Machine-learning estimates, not calculations

| Crystal | Theory | Remark | Result |
|---|---|---|---|
| monoclinic TaSb2(10-1)/β-Ta2N(11-2-1) interface | estimated r²SCAN+rVV10 | - | work per unit area to separate the interface into two free surfaces 2.17 J m⁻² |
| cubic MgAu(111)/body-centered cubic Nb(111) interface | estimated r²SCAN+rVV10 | - | work per unit area to separate the interface into two free surfaces 3.72 J m⁻² |
| tetragonal TaRu(101)/monoclinic ZnSiO3(110) interface | estimated r²SCAN+rVV10 | this method failed a lab check: work of separation | work per unit area to separate the interface into two free surfaces 2.19 J m⁻² |
| TiAl(101)/B-terminated ScB2(11−21) | estimated r²SCAN+rVV10 | this method has passed no lab check, and failed one on pairs that react | reversible work per unit area to separate the interface into two free surfaces 4.28 J m⁻² |
| cubic SrTl(111)/tetragonal PdHg(110) interface | estimated r²SCAN+rVV10 | - | work per unit area to separate the interface into two free surfaces 1.66 J m⁻² |
| orthorhombic YGe(001)/hexagonal close-packed Os(0001) interface | estimated r²SCAN+rVV10 | - | work per unit area to separate the interface into two free surfaces 3.06 J m⁻² |
| monoclinic Ta2Te3(20-1)/cubic NaF(100) interface | estimated r²SCAN+rVV10 | this method failed a lab check: work of separation | work per unit area to separate the interface into two free surfaces 0.26 J m⁻² |
| face-centered cubic Au(100)/rhombohedral Ca2AsI(10-14) interface | estimated r²SCAN+rVV10 | this method failed a lab check: work of separation | work per unit area to separate the interface into two free surfaces 1.31 J m⁻² |